ML estimates for known or invented materials (not simulated directly):

tetragonal Ba7P6Pb (space group I41/amd) | ML-DFT (r2SCAN) | hole eff. mass 1.01 m_e
trigonal Ra3As2O8 (space group P-3m1) | ML-r2SCAN+rVV10 | hole eff. mass 4.7 m_e
triclinic C10H22O4SeSn2 (space group P-1) | ML-r2SCAN+rVV10, averaged at 300 K | average hole effective mass 9.6 m_e
FrMnO4 (space group I41/a) | ML-DFT (r2SCAN) | hole eff. mass 11.8 m_e
monoclinic InSbSe (space group Pm) | ML-r2SCAN+rVV10 | hole eff. mass 0.54 m_e
Pa3TeI7 (space group P63mc) | ML-r2SCAN+rVV10 | hole eff. mass 10.9 m_e
orthorhombic Mn2PbF6 (space group Pmn21) | ML-r2SCAN+U | hole eff. mass 12.8 m_e
monoclinic Zr3Hf21Sr4Cs4N36 (space group Cm) | ML-DFT (r2SCAN) | hole eff. mass 1.46 m_e
La2Cu(SO3)4 (space group P21/c) | ML-DFT (r2SCAN) | hole eff. mass 14.8 m_e
monoclinic C9H12N2O4 (space group P21) | ML-r2SCAN+rVV10 | hole eff. mass 9.2 m_e
rhombohedral AgBiS2 (space group R-3m) | ML-r2SCAN+rVV10 | hole eff. mass 0.41 m_e
Ga8SiO14 (space group Pmc21) | ML-DFT (r2SCAN) | hole eff. mass 10.1 m_e
triclinic PdLa2S5 (space group P-1) | ML-r2SCAN+rVV10 | hole eff. mass 1.25 m_e
tetragonal MnSi2O6 (space group P42/mnm) | ML-r2SCAN+U | hole eff. mass 1.52 m_e
orthorhombic calcium scandate (CaSc2O4) (space group Cmcm) | ML-r2SCAN+rVV10, averaged at 300 K | average hole effective mass 2.34 m_e
rhombohedral Al3Bi5Cl12 (space group R-3c) | ML-r2SCAN+rVV10 | hole eff. mass 7.9 m_e
triclinic C10H14N3O8P (space group P-1) | ML-r2SCAN+rVV10 | hole eff. mass 13.8 m_e
triclinic CdLiPS4 (space group P-1) | ML-DFT (r2SCAN) | hole eff. mass 1.45 m_e
C12H12N2O16Ho2 (space group P-1) | ML-r2SCAN+rVV10 | hole eff. mass 9.9 m_e
rhombohedral YSb3Te6 (space group R3m) | ML-DFT (r2SCAN) | hole eff. mass 0.39 m_e
triclinic Nb3Li6NaK2Br24 (space group P-1) | ML-r2SCAN+rVV10 | hole eff. mass 3.7 m_e
cubic ScKCs2F6 (space group Fm-3m) | ML-DFT (r2SCAN) | hole eff. mass 13.1 m_e
monoclinic Ca4Sr2H3Br4Cl2F3 (space group Pm) | ML-DFT (r2SCAN) | hole eff. mass 4.8 m_e
orthorhombic Cd4Ce4Rb4Se3S9 (space group Cmcm) | ML-r2SCAN+rVV10 | hole eff. mass 48 m_e